Estimates, from a fitted model

ML-estimated Debye temperature θ_D [kelvin]:
V0.9215Co0.0485Sb2 is 260
Y2Fe3Ge5 is 350
BaZn2N2 is 360
Mg3Sn1.99Te0.01 (P-3m1) is 270
Ni6Cr6N is 480
KZn2As2 is 240
Fe0.87Ni0.13 is 430
ZrTaNb is 190
Na1.5Rb0.5Co3Si is 270
PdV3O9 is 350
Zr5In4Cu2 is 320
Si2Sb is 320
Hf2CoAgTe2O12 is 400
HoBi2O4F is 300
BIrTe4 is 190
SmSi4Sn6 is 250